Learned estimates of DFT results for known or invented materials.

Compound; Method; Remark; Effective work function [eV]
Al2O3 with a largely disordered Zr3Rh overlayer; ML-DFT (r2SCAN); "a learned potential made the glass; this method failed a lab check"; 3.62
Al2O3 with a largely disordered Zr3Al overlayer, interfacial oxygen 2 nm⁻²; ML-DFT (r2SCAN); "a learned potential made the glass; this method failed a lab check"; 3.62
ZrO2 with a crystalline TaTiC2 overlayer; ML-DFT (r2SCAN); "a learned potential made the glass; this method failed a lab check"; 4.00
Al2O3 with a Rh3Sn overlayer; ML-DFT (r2SCAN); "a learned potential made the glass; this method failed a lab check"; 4.61
IrSb on amorphous ZrO2; ML-DFT (r2SCAN); "a learned potential made the glass; this method failed a lab check"; 4.69
Al2O3 with a Sb3Ti overlayer, interfacial oxygen 4.5 nm⁻²; ML-DFT (r2SCAN); "a learned potential made the glass; this method failed a lab check"; 4.79
Ta3Zr on amorphous Al2O3 with 7 O/nm² between them; ML-DFT (r2SCAN); "a learned potential made the glass; this method failed a lab check"; 3.78
Au3Ba on amorphous SiO2; ML-DFT (r2SCAN); "a learned potential made the glass; this method failed a lab check"; 3.08
SiO2 with a Pb3Zn overlayer; ML-DFT (r2SCAN); "a learned potential made the glass; this method failed a lab check"; 3.93
RuZr on amorphous HfO2 with 4.5 O/nm² between them; ML-DFT (r2SCAN); "a learned potential made the glass; this method failed a lab check"; 3.89
HfO2 with a crystalline Ta3Pb overlayer, interfacial oxygen 7 nm⁻²; ML-DFT (r2SCAN); "a learned potential made the glass; this method failed a lab check"; 4.03
HfO2 with a Pd3Tc overlayer, interfacial oxygen 2 nm⁻²; ML-DFT (r2SCAN); "a learned potential made the glass; this method failed a lab check"; 4.97
ZrO2 with a crystalline Ir3PdN4 overlayer; ML-DFT (r2SCAN); "a learned potential made the glass; this method failed a lab check"; 4.56
Al2O3 with an AuY overlayer; ML-DFT (r2SCAN); "a learned potential made the glass; this method failed a lab check"; 3.48
HfO2 with a crystalline TiN overlayer; ML-DFT (r2SCAN); "a learned potential made the glass; this method failed a lab check"; 3.67
HfO2 with an Y3Mo overlayer; ML-DFT (r2SCAN); "a learned potential made the glass; this method failed a lab check"; 3.28
Zr3Si on amorphous ZrO2; ML-DFT (r2SCAN); "a learned potential made the glass; this method failed a lab check"; 3.69
Al2O3 with a TiY overlayer, interfacial oxygen 7 nm⁻²; ML-DFT (r2SCAN); "a learned potential made the glass; this method failed a lab check"; 3.13
Al2O3 with a LuRu overlayer; ML-DFT (r2SCAN); "a learned potential made the glass; this method failed a lab check"; 3.51
ZrO2 with an Y3Al overlayer; ML-DFT (r2SCAN); "a learned potential made the glass; this method failed a lab check"; 3.57
Al2O3 with a crystalline Mo3Zr overlayer, interfacial oxygen 4.5 nm⁻²; ML-DFT (r2SCAN); "a learned potential made the glass; this method failed a lab check"; 4.16
Al2O3 with a LaIr overlayer; ML-DFT (r2SCAN); "a learned potential made the glass; this method failed a lab check"; 3.39
SiO2 with a crystalline IrTa overlayer; ML-DFT (r2SCAN); "a learned potential made the glass; this method failed a lab check"; 4.33
Mn3Hf on amorphous ZrO2; ML-DFT (r2SCAN); "a learned potential made the glass; this method failed a lab check"; 3.88
HfO2 with a crystalline MoGaN2 overlayer; ML-DFT (r2SCAN); "a learned potential made the glass; this method failed a lab check"; 3.91
HfO2 with a crystalline CrMo overlayer, interfacial oxygen 4.5 nm⁻²; ML-DFT (r2SCAN); "a learned potential made the glass; this method failed a lab check"; 4.21
crystalline TlMn on amorphous Al2O3; ML-DFT (r2SCAN); "a learned potential made the glass; this method failed a lab check"; 4.06
HfSiO4 with a largely disordered Sr3Ir overlayer; ML-DFT (r2SCAN); "a learned potential made the glass; this method failed a lab check"; 3.61
Al2O3 with a crystalline Mg overlayer; ML-DFT (r2SCAN); "a learned potential made the glass; this method failed a lab check"; 3.36
crystalline Hf3NbN4 on amorphous Al2O3 with 7 O/nm² between them; ML-DFT (r2SCAN); "a learned potential made the glass; this method failed a lab check"; 4.90
ZrO2 with a crystalline Au3ZrN4 overlayer; ML-DFT (r2SCAN); "a learned potential made the glass; this method failed a lab check"; 4.28
HfO2 with a V3Zr overlayer, interfacial oxygen 7 nm⁻²; ML-DFT (r2SCAN); "a learned potential made the glass; this method failed a lab check"; 3.63